Approximate values from a learned model for possibly hypothetical materials:

crystal & symmetry & case & functional & result \\
\hline
CdHgMg₂S₄ & P4̄2m & - & ML-DFT (r2SCAN) & maximum piezoelectric coupling k² for the thickness mode 2.2 % \\
Zn₄CoCa₂Si₃ & P4̄m2 & - & ML-DFT (r2SCAN) & lowest unscreened intraband plasma energy over electric-field directions 2.0 eV \\
Li(110) grown on Ni₃Sn₄(001) & - & - & ML-r²SCAN+rVV10 & shortest film–substrate distance 2.5 angstrom \\
MnTiCa₂Ge₂O₉ & P1 & at 300 K & ML-r²SCAN+U & heat-carrier mean free path (median) 21 nm \\